Values estimated by a neural network for possibly hypothetical materials

Crystal  Symmetry  System  Method  Remark  Result
cesium titanium bromide (Cs2TiBr6)  Fm-3m, no. 225  (331) surface, from the bulk band edges  ML-r²SCAN+rVV10  -  VBM depth below vacuum 6.60 eV
Co(10-10)/single-layer GaTe  -  -  ML-r²SCAN+rVV10 with HSE06 band edges  this method failed a lab check  Schottky barrier to the conduction band 0.61 eV